All results below come from a machine-learned surrogate that estimates what the named method would give; none is a calculation or measurement. Some random noise has been added.

If ML-HSE06 is used for the Va_{Sc}-Co_{i} associate in cubic O3Sc2 (#206), the resulting binding energy Eb for neutral pair from neutral constituents (positive = bound) is about 9.21 eV.
ML-HSE06 | Cd on Ga's site next to interstitial Ta in CuAu-I ordered InGaAs2 (P-4m2, an ordered alloy) | binding energy for neutral pair from neutral constituents (> 0 is attractive) | 1.2 eV
Entry for Pt replacing Zn adjacent to a Cu interstitial (Pt_{Zn}–Cu_{i}) in zinc-blende ZnTe: ML-HSE06 binding energy (positive if they attract) (between neutral defects) = 0.8 eV.
ML-HSE06 | Ni_In-Feᵢ in ZB InP | binding energy E_b for neutral defects (isolated defects minus complex) | 1.16 eV
For Au on Sc's site next to Nb on Sc's site in cubic Sc2O3 (Ia-3), the binding energy (energy released on pairing) for neutral pair from neutral constituents expected from ML-HSE06 is about 4.6 eV.
